Estimated by a model fitted to DFT

diamond cubic Si in Fd-3m, Cl on Si's site next to interstitial Ni | ML-predicted HSE06 hybrid DFT (remark: shallow levels aren't counted) | (+/0) donor level below the conduction band 0.32 eV
4H-SiC in P63mc, Cl on C's site next to Pt on C's site | surrogate HSE06 hybrid DFT (remark: shallow levels aren't counted) | (+/0) donor level below the conduction band 0.81 eV